A fitted model's guesses for known or invented materials (not calculations)

When rhombohedral PdCoO2 (01-12) on a Pu2C3-type Y2C3 (100) substrate is calculated with ML-r2SCAN+rVV10 (remark: this method failed a lab check), the work of separation is 2.36 J/m².
When trigonal Co2AlSi2 (0001) on a rhombohedral CdCl2 (0001) substrate, lattice match 2 is calculated with ML-r2SCAN+rVV10 (remark: this method failed a lab check), the work of separation is 0.23 J/m².